Surrogate-model predictions

We ran estimated r2SCAN on the +1 state of mobile interstitial As in SiC (4H) and found that its migration barrier is 2.46 eV.